A fitted model's guesses (not first-principles results).

## tetragonal ScCu2YBa2O7 (space group No. 123)
ML-r2SCAN results
slope of ln(magnetic moment) vs. ln(volume): 0.2

## BaCe2SnBr8 (space group P63/mmc)
ML-r2SCAN+U results
slope of ln(magnetic moment) vs. ln(volume): 0.0

## monoclinic cobalt tetrafluoroborate (space group No. 15)
ML-r2SCAN+U+rVV10 results
slope of ln(magnetic moment) vs. ln(volume): 0.0

## monoclinic Cu2MnV (space group No. 11)
ML-r2SCAN results
slope of ln(magnetic moment) vs. ln(volume): 1.1

## Ni2Cd3O8 (space group P-1)
ML-r2SCAN+U results
slope of ln(magnetic moment) vs. ln(volume): 0.5

## monoclinic C12H8MnB2O4 (space group No. 15)
ML-r2SCAN+rVV10 results
slope of ln(magnetic moment) vs. ln(volume): 0.0

## TlCoF3 (space group Pm-3m)
ML-r2SCAN+U results
slope of ln(magnetic moment) vs. ln(volume): 0.1

## TaV14Ge6N6 (space group R3m)
ML-r2SCAN results
slope of ln(magnetic moment) vs. ln(volume): 6.5

## monoclinic YMn3Bi4O12 (space group No. 5)
ML-r2SCAN+U results
slope of ln(magnetic moment) vs. ln(volume): 0.2

## BaSr8Cr3MoPb3O24 (space group P2)
ML-r2SCAN+U results
slope of ln(magnetic moment) vs. ln(volume): 0.4

## tetragonal Be2NbCo3Si3Rh6 (space group No. 99)
ML-r2SCAN results
slope of ln(magnetic moment) vs. ln(volume): 1.5

## tetragonal Ga4MgCo5 (space group No. 123)
ML-r2SCAN results
slope of ln(magnetic moment) vs. ln(volume): 3.9